an ML model of a dielectric-dependent hybrid+SOC predicts that the junction between BaHf0.75Ti0.25O3 and CaHfO3, coherently strained to (001)-oriented CaTiO3 (remark: this method failed a lab check) has a conduction band offset E_c(CaHfO3) − E_c(BaHf0.75Ti0.25O3) of 2.11 eV. ML-r2SCAN meta-GGA predicts that LaNiBi in F-43m (remark: without LO-TO splitting) has a maximum zone-center phonon frequency (no LO-TO splitting) of 141 cm^-1. ML-RPBE predicts that a (010) slab of PdTeSe in Pmn21 has a RPBE adsorption energy of H of 0.46 eV. ML-r²SCAN+rVV10 gives Ba2ScGaTe5 in Cmc21 a heat of formation of -1.48 eV/atom. ML-r2SCAN meta-GGA predicts that Ti6TeSe11 in P31m has a Drude plasma frequency of 1.21 eV. ML-r²SCAN+rVV10 predicts that RuAl2(001) [Fddd] on top of InSe(0001) [R3m] (remark: this method failed a lab check) has a W_sep of 0.64 J/m². ML-r²SCAN on a learned potential's paths predicts that Ca migration by the vacancy mechanism in CaMg2Co3O6 in P4/mmm (charge: 2, path: the easiest) has an E_m of 1.51 eV. ML-r2SCAN meta-GGA predicts that a film of Zn3Sb on a-HfO2 (remark: a learned potential made the glass; this method failed a lab check) has an effective work function of 3.92 eV. ML-r²SCAN+U predicts that LaCo2AlO5 in P63/mmc has a m_h of 4.4 m_0. ML-r²SCAN+rVV10 gives (SnO2)0.674(Al2O3)0.07(ZnO)0.128(HfO2)0.128 glass (remark: a learned potential made the glass) a density of 6.57 g cm⁻³. ML-r2SCAN meta-GGA gives Sc3Fe2IrGe3 in Amm2 an incompressibility of 126 GPa. ML-r2SCAN meta-GGA predicts that MnCoRh2 in P4/mmm has a heat of formation of -0.18 eV/atom. ML-r²SCAN+rVV10 with HSE06 band edges gives the SiC(100) [F-43m]/Al2TiO5(010) [Cmcm] heterojunction a valence band offset E_v(SiC) − E_v(Al2TiO5) of 2.40 eV. ML-r2SCAN meta-GGA gives AcAlO3 in R-3 (temperature: 300) a κ_L (avg., isotopically pure, 300 K, r2SCAN-BTE) of 4.1 W m-1 K-1. ML-r²SCAN+rVV10 predicts that Hg2Bi3Te14 in P-421m has a shear elastic modulus of 12.7 GPa. ML-r2SCAN meta-GGA gives ScMg2Os4Pd in P4/mmm a Drude plasma frequency of 4.63 eV. ML-r²SCAN with HSE06 band edges predicts that a S-site vacancy (V_{S}) in Zr2N2S in Immm (remark: further charges may be stable) has a (1+/0) CTL above the VBM of 1.93 eV. ML-r²SCAN with HSE06 band edges predicts that MgIr2 on InGaAs2(110) (remark: this method failed a lab check) has a Schottky barrier Φ_n of -0.13 eV. ML-r²SCAN+rVV10 gives UZr2Se6 in P-31m an electron effective mass of 4.6 m_0. ML-r²SCAN+rVV10 gives Ge54As18Te28 glass (at.%) (remark: a learned potential made the glass) a modulus of elasticity in tension of 40.8 GPa. ML-r2SCAN meta-GGA gives CaSc2HfO6 in R3 an ε(0) of 17.0. ML-r²SCAN+rVV10 gives In4Te5Pb6O25 in P3 a heat of formation of -1.42 eV/atom. ML-r2SCAN meta-GGA gives AcBi2O4Br in P4/mmm a clamped-ion dielectric permittivity ε(∞) of 5.29. ML-r²SCAN+rVV10 with HSE06 band edges predicts that a Li-site vacancy (V_{Li}) in Na2LiIn3F12 in Pbcn (in the growth that favours it most) (remark: further charges may be stable) has a formation energy ΔE_f with the Fermi level at the center of the bandgap of 0.67 eV.